Machine-learning estimates for materials that may not exist.

formula & space group & system & functional & remark & result \\
\hline
Fe3Ir2Y(21-30) & P6/mmm, no. 191 & - & ML-r2SCAN & - & specific surface energy 2.08 J/m^2 \\
CuH4Sr(112) & I4/mcm, no. 140 & from the bulk band edges & ML-HSE06 & - & ionization energy 5.20 eV \\
Na2CaSiS4 & Pna21 & - & ML-r2SCAN & - & m_e* 0.97 m_0 \\
zirconium strontium oxide glass (Zr0.72Sr0.28O1.72) & - & - & ML-r²SCAN+rVV10 & a learned potential made the glass & energy of formation from the elements -3.59 eV/atom \\